Output of a DFT surrogate for known or invented materials:

| Crystal | Symmetry | System | Functional | Surface energy per unit area [J/m2] |
|---|---|---|---|---|
| Cu2TaO4 | P4122 | (210) surface | ML-r²SCAN | 0.8 |